Approximate values from a learned model for materials that may not exist (not calculations).

According to ML-r2SCAN+rVV10, a neutral Ca vacancy in SrCaMnS3 in Pnma (Ca-rich) has a formation energy of 6.31 eV.